# A fitted model's guesses for known or invented materials (not calculations)

P2/c LuTaO4(010) on Pm-3m TlBr(100) | ML-r2SCAN+rVV10 with HSE06 band edges | valence-band offset (LuTaO4 minus TlBr) -3.3 eV
trigonal SrMg2Sb2(0001)/rhombohedral LaAlO3(10-14) interface | ML-r2SCAN+rVV10 with HSE06 band edges | valence-band offset (SrMg2Sb2 minus LaAlO3) 3.9 eV
TiO2(112) [I41/amd]/cubic ZnCr2O4(100) interface | ML-r2SCAN+rVV10 with HSE06 band edges | valence-band offset (TiO2 minus ZnCr2O4) -0.7 eV
cubic BeSe(110)/orthorhombic Ba2ZnAs2(110) interface | ML-r2SCAN+rVV10 with HSE06 band edges | valence-band offset (BeSe minus Ba2ZnAs2) -2.8 eV
orthorhombic ZnCl2(110)/tetragonal SnO2(101) interface | ML-r2SCAN+rVV10 with HSE06 band edges | valence-band offset (ZnCl2 minus SnO2) 0.1 eV
I4/mmm Ca4As2O(001) on Cmcm Ta3N5(001) | ML-r2SCAN+rVV10 with HSE06 band edges | valence-band offset (Ca4As2O minus Ta3N5) 1.5 eV
rhombohedral NaHoS2(10-14)/tetragonal CuInS2(101) interface | ML-r2SCAN+rVV10 with HSE06 band edges (remark: 4f levels left out) | valence-band offset (NaHoS2 minus CuInS2) -0.9 eV
monoclinic Te2O5(10-1)/tetragonal Bi2MgO6(110) interface | ML-r2SCAN+rVV10 with HSE06 band edges | valence-band offset (Te2O5 minus Bi2MgO6) 0.0 eV